palladium(001)/strontium oxide (110) (rock salt type) interface by ML-r2SCAN+rVV10 (remark: this method failed a lab check) => ideal work of separation (W_sep) 1.6 J m⁻²
CuPd(110)/silicon nitride (0001) (α-silicon nitride structure) interface by ML-r2SCAN+rVV10 (remark: this method failed a lab check) => ideal work of separation (W_sep) 2.1 J m⁻²
tin(100)/YB-ended yttrium diboride (11−21) (aluminium diboride type) interface by ML-r2SCAN+rVV10 (remark: this method failed a lab check) => ideal work of separation (W_sep) 1.9 J m⁻²
Na(110) on VB(101) (CrB structure) by ML-r2SCAN+rVV10 (remark: this method failed a lab check) => ideal work of separation (W_sep) 1.3 J m⁻²
Co(0001) on MoN(10−10) (δ-MoN structure) by ML-r2SCAN+rVV10 (remark: this method failed a lab check) => ideal work of separation (W_sep) 3.0 J m⁻²
cadmium(0001)/zinc metatitanate (0001) (ilmenite type) interface by ML-r2SCAN+rVV10 (remark: this method failed a lab check) => ideal work of separation (W_sep) 0.8 J m⁻²
sodium(110)/dimolybdenum carbide (110) (ζ-Fe2N type) interface by ML-r2SCAN+rVV10 (remark: this method failed a lab check) => ideal work of separation (W_sep) 1.5 J m⁻²
sodium(110)/Si-ended lanthanum oxyorthosilicate (010) (X1 oxyorthosilicate type) interface by ML-r2SCAN+rVV10 (remark: this method failed a lab check) => ideal work of separation (W_sep) 0.5 J m⁻²
palladium(111)/ditantalum silicide (112) (CuAl2 type) interface by ML-r2SCAN+rVV10 (remark: this method failed a lab check) => ideal work of separation (W_sep) 4.8 J m⁻²
iridium(111)/TiSi-ended pentatitanium trisilicide (10−11) (Mn5Si3 type) interface by ML-r2SCAN+rVV10 (remark: this method failed a lab check) => ideal work of separation (W_sep) 5.0 J m⁻²
tin(100)/potassium tantalate (110) (cubic perovskite type) interface by ML-r2SCAN+rVV10 (remark: this method failed a lab check) => ideal work of separation (W_sep) 0.5 J m⁻²
Cu3Au(111) on Pd2Si(11−21) (Fe2P structure) by ML-r2SCAN+rVV10 (remark: this method failed a lab check) => ideal work of separation (W_sep) 2.8 J m⁻²
CuPd(110)/tantalum monoboride (111) (CrB type) interface by ML-r2SCAN+rVV10 (remark: this method failed a lab check) => ideal work of separation (W_sep) 4.1 J m⁻²
Cu3Au(111)/tungsten trioxide (001) (monoclinic tungsten trioxide type) interface by ML-r2SCAN+rVV10 (remark: this method failed a lab check) => ideal work of separation (W_sep) 0.7 J m⁻²
iridium(111)/ditungsten carbide (111) (ζ-Fe2N type) interface by ML-r2SCAN+rVV10 (remark: this method failed a lab check) => ideal work of separation (W_sep) 4.3 J m⁻²
rhodium(001)/tungsten disilicide (101) (molybdenum disilicide type) interface by ML-r2SCAN+rVV10 (remark: this method failed a lab check) => ideal work of separation (W_sep) 5.1 J m⁻²